Estimated by a model fitted to DFT

Compound & Method & Remark & Work of separation [J/m^2] \\
\hline
tetragonal molybdenum disilicide (101)/orthorhombic barium iodide (101) & ML-estimated r2SCAN+rVV10 & this method failed a lab check: work of separation & 0.56 \\
Pm-3m SrTl(100) on Fm-3m ThN(100) & ML-estimated r2SCAN+rVV10 & - & 1.39 \\
orthorhombic Ag$_3$Sn (100)/rhombohedral CaPdF$_6$ (01$\bar{1}$2) & ML-estimated r2SCAN+rVV10 & this method failed a lab check: work of separation & 1.04 \\
tetragonal trinickel phosphide (110)/rhombohedral SnSb$_2$Te$_4$ (0001) & ML-estimated r2SCAN+rVV10 & this method failed a lab check: work of separation & 0.96 \\
cubic ZrRu (100)/tetragonal magnesium bismuthate (110) & ML-estimated r2SCAN+rVV10 & this method failed a lab check: work of separation & 8.95 \\
tetragonal PrSF (001)/hexagonal molybdenum diselenide (0001) & ML-estimated r2SCAN+rVV10 & - & 0.32 \\
cubic palladium (111)/tetragonal Ba$_2$HfS$_4$ (001) & ML-estimated r2SCAN+rVV10 & this method failed a lab check: work of separation & 1.47 \\
monoclinic lanthanum oxyorthosilicate (100)/hafnium oxide (010) (Pbca) & ML-estimated r2SCAN+rVV10 & - & 1.79 \\
cubic Nb$_3$Al$_2$C (110)/cubic silver bromide (110) & ML-estimated r2SCAN+rVV10 & this method failed a lab check: work of separation & 1.84 \\
cubic trivanadium silicide (111)/cubic trichromium silicide (111) & ML-estimated r2SCAN+rVV10 & - & 6.1 \\
Pnma Co2Si(100) on Pnnm CrB4(100) & ML-estimated r2SCAN+rVV10 & - & 5.37 \\
titanium dioxide (101) (I4$_1$/amd)/cubic carbon (100) & ML-estimated r2SCAN+rVV10 & - & 2.85 \\